These calculated values have been blurred a little, so none is exact

Within approximate HSE06, S on O's site next to S on O's site in alpha-quartz SiO2 [P3221] (remark: at or just beyond a band edge in HSE06) is found to have an acceptor ionization energy (0/-) of 8.39 eV.

Within approximate HSE06, N on O's site next to N on O's site in monoclinic HfO2 [P21/c] is found to have a charge-state transition level (2+/+) referenced to the VBM of 2.25 eV.

Within approximate HSE06, C on O's site next to a vacancy of O in monoclinic ZrO2 [P21/c] (remark: C_O–v_O(+6) may not be converged) is found to have a charge-state transition level (6+/0) referenced to the VBM of 2.55 eV.

Within approximate HSE06, the iron-fluorine pair (FeGa–FO) in monoclinic Ga$_2$O$_3$ is found to have a charge-state transition level (2+/+) referenced to the VBM of 0.18 eV.

Within approximate HSE06, the vacancy-tin pair (VZn–SnIn) in monoclinic ZnGaInO$_4$ [P2/m] (ordered alloy) (remark: the host may rearrange around Sn_In–v_Zn(+1); Sn_In–v_Zn can rearrange into a lower defect) is found to have a charge-state transition level (+/-) referenced to the VBM of 1.2 eV.

Within approximate HSE06, the vacancy-phosphorus pair (VC–PC) in 4H-SiC is found to have a charge-state transition level (3+/2+) referenced to the VBM of 0.61 eV.

The scandium-aluminum pair (ScHf–AlHf) in monoclinic ordered Hf$_{0.5}$Zr$_{0.5}$O$_2$ [Pc] (ordered alloy) was studied in approximate HSE06 (remark: the host may rearrange around Al_Hf–Sc_Hf(0)), where its charge-state transition level (0/2-) referenced to the VBM equals 1.04 eV.

Within approximate HSE06, the lanthanum-hafnium pair (LaAl–HfAl) in α-Al$_2$O$_3$ is found to have a charge-state transition level (2+/+) referenced to the VBM of 0.47 eV.

Within approximate HSE06, B on Si's site next to O on N's site in Si2N2O [Cmc21] is found to have a charge-state transition level (0/2-) referenced to the VBM of 5.91 eV.

The nitrogen-boron pair (N$_{\mathrm{i}}$–B$_{\mathrm{Ga}}$) in GaN was studied in approximate HSE06, where its charge-state transition level (+/0) referenced to the VBM equals 1.61 eV.